{"formula": "Mn3Pd5", "sg": "Cmmm, orthorhombic", "xc": "ML-r²SCAN", "−Re(ε)/Im(ε) at a wavelength of 633 nm": 0.02}
{"formula": "HfZr2Au", "sg": "P4mm, tetragonal", "xc": "ML-r²SCAN", "−Re(ε)/Im(ε) at a wavelength of 633 nm": 0.27}
{"formula": "Mn2Ni5Ga", "sg": "P-3", "xc": "ML-r²SCAN", "−Re(ε)/Im(ε) at a wavelength of 633 nm": 0.19}
{"formula": "Y2Cu3GaAl4", "sg": "P-4m2, tetragonal", "xc": "ML-r²SCAN", "−Re(ε)/Im(ε) at a wavelength of 633 nm": 0.05}
{"formula": "Ho6Mn5Ni23Ir", "sg": "R-3c", "xc": "ML-r²SCAN", "−Re(ε)/Im(ε) at a wavelength of 633 nm": 0.16}
{"formula": "Ag3Au3Ge2", "sg": "Cmcm", "xc": "ML-r²SCAN", "−Re(ε)/Im(ε) at a wavelength of 633 nm": 0.60}
{"formula": "Sr3Ag2Sn4", "sg": "C2/m", "xc": "ML-r²SCAN", "−Re(ε)/Im(ε) at a wavelength of 633 nm": 0.01}
{"formula": "Na3SnBi2", "sg": "Pmma, orthorhombic", "xc": "ML-r2SCAN+rVV10", "−Re(ε)/Im(ε) at a wavelength of 633 nm": 0.45}
{"formula": "In6La5Ga", "sg": "Immm, orthorhombic", "xc": "ML-r²SCAN", "−Re(ε)/Im(ε) at a wavelength of 633 nm": 0.32}
{"formula": "MgBe2AlIr2", "sg": "Cmcm, orthorhombic", "xc": "ML-r²SCAN", "−Re(ε)/Im(ε) at a wavelength of 633 nm": 0.22}
{"formula": "AuPdZnSi2", "sg": "P6/mmm, hexagonal", "xc": "ML-r²SCAN", "−Re(ε)/Im(ε) at a wavelength of 633 nm": 0.17}
{"formula": "Ti3Zn2Mo", "sg": "P4/mmm, tetragonal", "xc": "ML-r²SCAN", "−Re(ε)/Im(ε) at a wavelength of 633 nm": 0.00}
{"formula": "Mg2Cu8Pt", "sg": "Immm", "xc": "ML-r²SCAN", "−Re(ε)/Im(ε) at a wavelength of 633 nm": 1.12}
{"formula": "Y5Zn3In13Si3Ni4", "sg": "Fm-3m", "xc": "ML-r²SCAN", "−Re(ε)/Im(ε) at a wavelength of 633 nm": 0.10}
{"formula": "CuAl5", "sg": "P21/m, monoclinic", "xc": "ML-r²SCAN", "−Re(ε)/Im(ε) at a wavelength of 633 nm": 1.13}
{"formula": "Ga8CO4N3", "sg": "R-3m, rhombohedral", "xc": "ML-r²SCAN", "−Re(ε)/Im(ε) at a wavelength of 633 nm": 0.10}
{"formula": "La14Al39Pd3Au7", "sg": "P-6m2, hexagonal", "xc": "ML-r²SCAN", "−Re(ε)/Im(ε) at a wavelength of 633 nm": 0.07}
{"formula": "ordered Mg0.8Zn0.2Pr3N4", "sg": "P4/m, tetragonal", "xc": "ML-r²SCAN", "−Re(ε)/Im(ε) at a wavelength of 633 nm": 0.00}
{"formula": "Hf5MgGa3N6", "sg": "Fm-3m, cubic", "xc": "ML-r²SCAN", "−Re(ε)/Im(ε) at a wavelength of 633 nm": 0.18}
{"formula": "SrInFeAs8Pd2", "sg": "P-42m, tetragonal", "xc": "ML-r²SCAN", "−Re(ε)/Im(ε) at a wavelength of 633 nm": 0.02}
{"formula": "CaAuPd2Pt6B2", "sg": "P4/mmm, tetragonal", "xc": "ML-r²SCAN", "−Re(ε)/Im(ε) at a wavelength of 633 nm": 0.24}
{"formula": "ordered VW0.2Mo0.8", "sg": "R3m, rhombohedral", "xc": "ML-r²SCAN", "−Re(ε)/Im(ε) at a wavelength of 633 nm": 0.03}
{"formula": "Mg3Ag4Zn2", "sg": "Amm2, orthorhombic", "xc": "ML-r²SCAN", "−Re(ε)/Im(ε) at a wavelength of 633 nm": 0.78}
{"formula": "Mg2AgIn3", "sg": "Pnma, orthorhombic", "xc": "ML-r²SCAN", "−Re(ε)/Im(ε) at a wavelength of 633 nm": 1.41}